Estimates for ideal, clean interfaces

{"compound": "I4/mmm VNi3(101) on Fm-3m Mg2Ge(110)", "method": "surrogate r2SCAN+rVV10", "remark": "this method failed a lab check: work of separation", "work of separation [J/m²]": 3.17}
{"compound": "neodymium monosulfide (100)/PrPt₂(100)", "method": "surrogate r2SCAN+rVV10", "work of separation [J/m²]": 1.93}
{"compound": "LaCd(110)/dimolybdenum nitride (100)", "method": "surrogate r2SCAN+rVV10", "work of separation [J/m²]": 2.4}
{"compound": "TiIr₃(100)/zirconium digermanide (010)", "method": "surrogate r2SCAN+rVV10", "work of separation [J/m²]": 5.63}
{"compound": "indium phosphide (110)/sodium yttrium sulfide (10-14)", "method": "surrogate r2SCAN+rVV10", "work of separation [J/m²]": 0.61}
{"compound": "tantalum(110)/thallium indium disulfide (10-10)", "method": "surrogate r2SCAN+rVV10", "remark": "this method failed a lab check: work of separation", "work of separation [J/m²]": 2.12}
{"compound": "beryllium telluride (110)/neodymium scandate (100)", "method": "surrogate r2SCAN+rVV10", "work of separation [J/m²]": 1.69}
{"compound": "R-3m NaScO2(0001) on I41/a SrWO4(101)", "method": "surrogate r2SCAN+rVV10", "work of separation [J/m²]": 1.14}
{"compound": "dimolybdenum boride (101)/La₁₀Si₈O₃(10-10)", "method": "surrogate r2SCAN+rVV10", "work of separation [J/m²]": 2.92}
{"compound": "copper dialuminide (211)/iron rhodium (110)", "method": "surrogate r2SCAN+rVV10", "work of separation [J/m²]": 3.55}
{"compound": "Fe(110) on C(0001) (graphite structure)", "method": "surrogate r2SCAN+rVV10", "remark": "this method failed its lab check", "work of separation [J/m²]": 0.62}
{"compound": "P63/mcm Y5Ge3(10-10) on P6222 CrSi2(10-10)", "method": "surrogate r2SCAN+rVV10", "remark": "this method failed a lab check: work of separation", "work of separation [J/m²]": 3.49}
{"compound": "Pm-3m YbHg(110) on Fd-3m LaRh2(100)", "method": "surrogate r2SCAN+rVV10", "work of separation [J/m²]": 2.43}
{"compound": "Cu₃Au(110)/YPt₂(110)", "method": "surrogate r2SCAN+rVV10", "work of separation [J/m²]": 3.62}
{"compound": "YIr₂(111)/magnesium(10-10)", "method": "surrogate r2SCAN+rVV10", "work of separation [J/m²]": 2.93}
{"compound": "hexagonal zinc sulfide (10-10)/potassium triselenide (110)", "method": "surrogate r2SCAN+rVV10", "work of separation [J/m²]": 0.4}
{"compound": "gold(110)/magnesium bromide (0001)", "method": "surrogate r2SCAN+rVV10", "remark": "this method failed a lab check: work of separation", "work of separation [J/m²]": 0.37}
{"compound": "VTc(110)/hexagonal boron nitride (0001)", "method": "surrogate r2SCAN+rVV10", "remark": "this method failed a lab check: work of separation", "work of separation [J/m²]": 0.46}
{"compound": "aluminum nitride (10-10)/thulium nitride (100)", "method": "surrogate r2SCAN+rVV10", "work of separation [J/m²]": 1.67}
{"compound": "fcc cobalt(100)/sodium peroxide (10-10)", "method": "surrogate r2SCAN+rVV10", "remark": "this method failed a lab check: work of separation", "work of separation [J/m²]": 1.83}
{"compound": "Fm-3m HfN(100) on Cmc21 WP2(021)", "method": "surrogate r2SCAN+rVV10", "work of separation [J/m²]": 2.53}
{"compound": "titanium(0001)/TiSi-terminated Mn5Si3-type pentatitanium trisilicide (10−11)", "method": "surrogate r2SCAN+rVV10", "remark": "this method has passed no lab check, and failed one on pairs that react", "work of separation [J/m²]": 4.03}
{"compound": "zirconium digermanide (010)/platinum digermanide (010)", "method": "surrogate r2SCAN+rVV10", "work of separation [J/m²]": 2.37}
{"compound": "Zr₅Te₆(11-20)/copper aluminum ditelluride (110)", "method": "surrogate r2SCAN+rVV10", "remark": "this method failed a lab check: work of separation", "work of separation [J/m²]": 0.83}